Neural-network predictions.

| compound | functional | remark | result |
|---|---|---|---|
| Fm-3m Li2S(110) on P63/mmc InSe(0001) | ML-r2SCAN+rVV10 with HSE06 band edges | - | conduction band offset Ec(Li2S) − Ec(InSe) 3.0 eV |
| cubic ScNiBi(110) on a cubic Si(110) substrate, fit 2 | ML-r2SCAN+rVV10 with HSE06 band edges | - | conduction band offset Ec(ScNiBi) − Ec(Si) -0.3 eV |
| Pnma ScAlO3(100) on Pnma GdAlO3(100) | ML-r2SCAN+rVV10 with HSE06 band edges | 4f levels left out | conduction band offset Ec(ScAlO3) − Ec(GdAlO3) -0.2 eV |
| orthorhombic Ca3GeO(110) on a cubic GeTe(110) substrate | ML-r2SCAN+rVV10 with HSE06 band edges | - | conduction band offset Ec(Ca3GeO) − Ec(GeTe) 0.5 eV |
| monoclinic MgMoO4(110) on a trigonal Ag2BaS2(0001) substrate | ML-r2SCAN+rVV10 with HSE06 band edges | - | conduction band offset Ec(MgMoO4) − Ec(Ag2BaS2) 0.5 eV |
| rhombohedral Cs2O(10-14) on a hexagonal WSe2(0001) substrate | ML-r2SCAN+rVV10 with HSE06 band edges | - | conduction band offset Ec(Cs2O) − Ec(WSe2) 1.6 eV |
| InSe(0001) (P63/mmc) on a rock-salt NdN(100) substrate | ML-r2SCAN+rVV10 with HSE06 band edges | 4f levels left out | conduction band offset Ec(InSe) − Ec(NdN) -0.5 eV |
| hexagonal BN(0001) on a sillenite Bi12SiO20(100) substrate | ML-r2SCAN+rVV10 with HSE06 band edges | - | conduction band offset Ec(BN) − Ec(Bi12SiO20) 2.3 eV |
| F-43m ZnTe(100) on Pm-3m PbTiO3(100), fit 2 | ML-r2SCAN+rVV10 with HSE06 band edges | - | conduction band offset Ec(ZnTe) − Ec(PbTiO3) 1.1 eV |
| tetragonal InGaP2(112) [zincblende (110)] on an orthorhombic As2Se3(101) substrate | ML-r2SCAN+rVV10 with HSE06 band edges | - | conduction band offset Ec(InGaP2) − Ec(As2Se3) 0.8 eV |
| P213 RuSi(110) on I-42d CuInSe2(101) | ML-r2SCAN+rVV10 with HSE06 band edges | - | conduction band offset Ec(RuSi) − Ec(CuInSe2) 0.5 eV |
| P42/mnm ZnF2(101) on F-43m GaSb(110) | ML-r2SCAN+rVV10 with HSE06 band edges | - | conduction band offset Ec(ZnF2) − Ec(GaSb) 0.7 eV |